VCoSi on top of GaP (100); ML-r²SCAN; γ_int: 1.53 J m-2
RhSi on top of InAlP₂ (001); ML-r²SCAN; γ_int: 1.23 J m-2